Surrogate-model predictions

ML-r2SCAN+rVV10 gives RuAl (100) deposited on Ti₄O₅ (001) a W_sep of 4.09 J m⁻².

ML-r2SCAN+rVV10 predicts that Im-3m Ir3Ge7(110) on F-43m BN(110) (remark: this method failed a lab check: work of separation) has a W_sep of 1.08 J m⁻².

ML-r2SCAN+rVV10 predicts that Fm-3m VN(100) on P63/mmc Be(10-11) has a W_sep of 1.77 J m⁻².

ML-r2SCAN+rVV10 gives TiAl₃ (101) deposited on ZnF₂ (100) (remark: this method failed a lab check: work of separation) a W_sep of 2.17 J m⁻².

ML-r2SCAN+rVV10 predicts that PmPo (100) deposited on FeGa₃ (001) (remark: this method failed a lab check: work of separation) has a W_sep of 1.57 J m⁻².

ML-r2SCAN+rVV10 gives PdTe (0001) deposited on Sr₃SiO (100) (remark: this method failed a lab check: work of separation) a W_sep of 2.05 J m⁻².

ML-r2SCAN+rVV10 predicts that BiOF (001) deposited on GeSe (001) has a W_sep of 0.19 J m⁻².

ML-r2SCAN+rVV10 gives Na (110) deposited on ZrOS (110) (remark: this method failed a lab check: work of separation) a W_sep of 1.03 J m⁻².

ML-r2SCAN+rVV10 predicts that TaON (100) deposited on CuBS₂ (101) has a W_sep of 0.77 J m⁻².

ML-r2SCAN+rVV10 gives P63/mmc Os(10-11) on Pnma YCuS2(100) (remark: this method failed a lab check: work of separation) a W_sep of 2.13 J m⁻².

ML-r2SCAN+rVV10 gives Pm-3m PrHg(110) on Fd-3m YRh2(100) a W_sep of 2.9 J m⁻².

ML-r2SCAN+rVV10 predicts that Pt₂Si (112) deposited on GaPO₄ (101̄2) (remark: this method failed a lab check: work of separation) has a W_sep of 1.26 J m⁻².

ML-r2SCAN+rVV10 gives P-4m2 InGaSb2(001) [zincblende (100)] on Pnnm CaCl2(100) a W_sep of 0.23 J m⁻².

ML-r2SCAN+rVV10 predicts that Ti (101̄1) deposited on Ho (101̄0) has a W_sep of 3.16 J m⁻².

ML-r2SCAN+rVV10 gives CoAl (110) deposited on SnF₃ (100) (remark: this method failed a lab check: work of separation) a W_sep of 0.65 J m⁻².

ML-r2SCAN+rVV10 predicts that Pm-3m PaIr3(110) on I41/amd Sn(100) has a W_sep of 3.61 J m⁻².